According to ML-r²SCAN+rVV10, melt-quenched amorphous TiGaTeS (atomic ratio Ti:Ga:Te:S = 49:9:27:15) (remark: a learned potential made the glass) has a formation energy of -0.7 eV/atom.